| Compound | Symmetry | System | Functional | Remark | Ionisation energy [eV] |
|---|---|---|---|---|---|
| (110)-oriented BiRb3Se3 surface | P213 | from the bulk band edges | ML-r2SCAN+rVV10 | - | 4.68 |
| (001)-oriented Bi2Sr3Se6 surface | C2/m | from the bulk band edges | ML-r2SCAN+rVV10 | - | 5.45 |
| (100)-oriented Rb8BiSb7Pd4 surface | P21/c | from the bulk band edges | ML-r2SCAN+rVV10 | - | 2.76 |
| (001)-oriented BeRb2I4 surface | P21/m | from the bulk band edges | ML-HSE | - | 5.76 |
| (110)-oriented Sn2Ge4IrRuO12 surface | I41/a | from the bulk band edges | ML-HSE | - | 5.57 |
| (02-21)-oriented InRbO2 surface | R-3m | from the bulk band edges | ML-HSE | - | 4.77 |
| (010)-oriented ZnCdS2 surface | Cm | from the bulk band edges | ML-r²SCAN | - | 6.20 |
| MgF2 | P42/mnm | (100) surface, from the bulk band edges | ML-HSE | - | 11.34 |
| (011)-oriented H27C22NO12 surface | P1 | from the bulk band edges | ML-HSE | - | 6.60 |
| zinc titanium nitride (ZnTiN2) | P3m1 | (11-20) surface, from the bulk band edges | ML-HSE | - | 4.82 |
| (11-20)-oriented Ga2AuLiO4 surface | P-3m1 | from the bulk band edges | ML-r²SCAN | - | 4.67 |
| trisilicon tetranitride (Si3N4) | P2/m | (001) surface, from the bulk band edges | ML-r²SCAN | - | 6.96 |
| BaBH6OF9 | Pmn21 | (211) surface, from the bulk band edges | ML-HSE | - | 10.23 |
| (10-1)-oriented CdBi4O8 surface | P-1 | from the bulk band edges | ML-r²SCAN | - | 4.59 |
| (011)-oriented NbIn2O5 surface | Pc | from the bulk band edges | ML-HSE | - | 5.84 |
| (100)-oriented V2CuMgO7 surface | Pbca | from the bulk band edges | ML-HSE | - | 8.84 |
| (111)-oriented Sc3YO6 surface | Ia-3 | from the bulk band edges | ML-HSE | - | 7.13 |
| (01-12)-oriented Cr2MnRb2O8 surface | R-3m | from the bulk band edges | ML-HSE | - | 6.42 |
| (010)-oriented TiCa2O4 surface | Pbam | from the bulk band edges | ML-HSE | - | 5.53 |
| (011)-oriented monoclinic lithium manganese sulfate surface | - | from the bulk band edges | ML-HSE | - | 8.05 |
| Be6Nd2W3O18 | R-3m | (11-26) surface, from the bulk band edges | ML-r²SCAN | 4f levels left out | 7.39 |
| (010)-oriented Hg(H2PO3)2·H2O surface | P-1 | from the bulk band edges | ML-r2SCAN+rVV10 | - | 7.49 |
| (010)-oriented HfMgN2 surface | Pna21 | from the bulk band edges | ML-r²SCAN | - | 4.58 |
| (02-3)-oriented Sc4P6Te18 surface | P-1 | from the bulk band edges | ML-HSE | - | 5.63 |
| (01-1)-oriented SnLi3B5O10 surface | P-1 | from the bulk band edges | ML-r²SCAN | - | 6.14 |
| (001)-oriented ScTm3S6 surface | F222 | from the bulk band edges | ML-HSE | 4f levels left out | 5.91 |
| (211)-oriented SnCs4Ge8 surface | I4mm | from the bulk band edges | ML-r²SCAN | - | 3.35 |
| (001)-oriented CrCoF5 surface | P212121 | from the bulk band edges | ML-r2SCAN+U | - | 7.73 |
| (10-1)-oriented BeMg5O6 surface | C2/m | from the bulk band edges | ML-r²SCAN | - | 5.37 |
| Cu2CdSiTe4 | I-42m | (110) surface, from the bulk band edges | ML-r2SCAN+rVV10 | - | 5.07 |
| (101)-oriented BiBaK surface | Pnma | from the bulk band edges | ML-r²SCAN | - | 2.69 |
| (100)-oriented TiCu3LiS4 surface | P-43m | from the bulk band edges | ML-r²SCAN | - | 4.37 |